This document contains no calculations or measurements, only machine-learned estimates of what each named method would give. Some random noise has been added.

Here the work of separation after relaxation for Pb(001) deposited over Ti impurities at 1.2e15 cm⁻² on TiO2-terminated cubic perovskite-structured SrTiO₃(001) (remark: not checked against measurements) is given by estimated r2SCAN as 2.5 J m⁻².
Estimated r2SCAN+rVV10 | TiAl(101) deposited over 7.8 atoms of Cr per square nanometre on TaN-terminated ε-Fe2N-structured Ta₂N(11-21) (remark: this method has passed no lab check, and failed one on pairs that react) | film-substrate work of separation (including relaxation, with the impurity remaining on the surface where it is more stable) | 4.1 J m⁻²
At the estimated r2SCAN+rVV10 level, the film-substrate work of separation (including relaxation, with the impurity remaining on the surface where it is more stable) for Bi(0001) on HfO₂(110) (polar orthorhombic hafnia type) with 9.6 atoms/nm² of O trapped beneath the film (remark: this method failed a lab check: a work of adhesion's change between two substrates) is 1.0 J m⁻².
The estimated HSE06 result for the complex binding energy (neutral pair from neutral constituents, isolated defects minus complex) of Re on Ge's site next to interstitial Ti in diamond-cubic Ge (Fd-3m) is about 2.27 eV.
Going by estimated HSE06, the association energy (neutral defects, positive if bound) for a Ti interstitial adjacent to a Na substitutional on Ge ($\mathrm{Ti_{i}}$–$\mathrm{Na_{Ge}}$) in α-quartz GeO$_2$ (P3$_1$21) should be 8.1 eV.
The entry for the a-Sn₀.₆Zn₀.₄O₁.₆/Si(001) heterointerface hosting a single Ge atom replacing Si (remark: an idealized interface; a learned potential made the glass) records the estimated r2SCAN segregation energy (final minus initial energy as the dopant leaves the semiconductor interior for the best interface site) as -0.2 eV.
The entry for a film of Tl(0001) on O-terminated delafossite-structured PtCoO₂(0001) with 5.6e14 atoms/cm² of N at the interface (remark: this method has passed no lab check, and failed one on pairs that react) records the estimated r2SCAN+rVV10 relaxed interfacial work of separation as 0.4 J m⁻².
The binding energy (positive if they attract) (between neutral defects) obtained with estimated HSE06 for nitrogen in an interstitial position complexed with nitrogen replacing oxygen in o-hafnium dioxide (Pca21) is about 2.7 eV.
Turning to a film of In(101) on B-terminated aluminium diboride-structured MgB₂(0001) with Si impurities at 1.2e15 cm⁻² at the interface (remark: this method has passed no lab check, and failed one on pairs that react), the estimated r2SCAN+rVV10 impurity-modified work of separation amounts to about 1.0 J m⁻².
Estimated HSE06 puts the binding energy Eb for neutral pair from neutral constituents (energy cost of separating the pair) for Pt on Ge's site next to Se on Ge's site in diamond-cubic Ge (Fd-3m) at 1.4 eV.
With the estimated HSE06 functional, the defect binding energy (pair and separate parts all uncharged, positive means bound) for the Sb_Mo substitutional defect adjacent to a single S atom replacing Mo in MoTe₂ monolayer works out to 0.89 eV.
For a system consisting of Ni at an interstitial site bound to the vacancy-dopant cluster Al4V in diamond-cubic germanium (Fd-3m), the estimated HSE06 capture energy (drop in energy on adding one neutral interstitial to the neutral cluster) is 1.6 eV.
Estimated r2SCAN predicts the segregation energy (minimum dopant energy over interface sites minus its energy within the semiconductor) for a single Te atom replacing Ge placed at the CaGe-on-Ge(110) interface (remark: an idealized interface) to be about -1.6 eV.
This section concerns O on N's site next to interstitial Cu in wurtzite GaN (P63mc), whose binding energy (positive if they attract) (between neutral defects) in estimated HSE06 is 0.72 eV.
According to estimated r2SCAN+rVV10, the relaxed work of separation for the Ru(0001)/CrB-structured TaB(111) interface after the addition of 1/2 ML of Cl (remark: this method has passed no lab check, and failed one on pairs that react) equals 0.8 J m⁻².
We report the estimated HSE06 binding energy Eb (neutral defects, positive if bound) for a complex of a F interstitial defect and a Pt interstitial defect in alpha-GaN as about 2.86 eV.
For the neutral-interstitial binding energy for the Ag interstitial trapped by the Mg4V cluster in diamond-cubic Ge (Fd-3m), the estimated HSE06 value is 3.4 eV.
